Surrogate-model predictions

Within estimated r²SCAN+rVV10, V(110) on N-ended Ta2N(11−21) (ε-Fe2N structure) (remark: this method has passed no lab check, and failed one on pairs that react) is found to have a work of separation of 4.5 J/m².
the HgIn(11-20) [R-3m]/CdSe(110) [F-43m] interface was studied in estimated r²SCAN+rVV10 (remark: this method failed a lab check: work of separation), where its work of separation equals 0.6 J/m².
Within estimated r²SCAN+rVV10, the ZrW2(100) [Fd-3m]/Cu3TaS4(100) [P-43m] interface (remark: this method failed a lab check: work of separation) is found to have a work of separation of 2.6 J/m².
Fm-3m Au(110) on P4mm BaTiO3(100) was studied in estimated r²SCAN+rVV10 (remark: this method failed a lab check: work of separation), where its work of separation equals 1.1 J/m².
the Y4C5(010) [Pbam]/ZnS(111)A [F-43m] interface was studied in estimated r²SCAN+rVV10 (remark: this method failed a lab check: work of separation), where its work of separation equals 2.3 J/m².
Within estimated r²SCAN+rVV10, the Sb2Te(0001) [P-3m1]/PtGe(001) [Pnma] interface is found to have a work of separation of 0.8 J/m².
the W(100) [Im-3m]/Zr5Ge3(10-10) [P63/mcm] interface was studied in estimated r²SCAN+rVV10, where its work of separation equals 4.8 J/m².
Pm-3n Mo3Ge(100) on Ama2 Sr2SnS4(100) was studied in estimated r²SCAN+rVV10 (remark: this method failed a lab check: work of separation), where its work of separation equals 1.5 J/m².
Within estimated r²SCAN+rVV10, the SmRh(110) [Pm-3m]/ScAl3(110) [Pm-3m] interface is found to have a work of separation of 2.8 J/m².
Within estimated r²SCAN+rVV10, the FeNi3(100) [Pm-3m]/Pd7Se4(010) [P21212] interface is found to have a work of separation of 3.1 J/m².
Within estimated r²SCAN+rVV10, the GeO2(10-11) [P3121]/SrCl2(111) [Fm-3m] interface is found to have a work of separation of 0.8 J/m².
the interface between Pd(001) and orthorhombic perovskite-structured NaTaO3(001) was studied in estimated r²SCAN+rVV10 (remark: this method failed a lab check: a work of adhesion's change between two substrates), where its work of separation equals 1.1 J/m².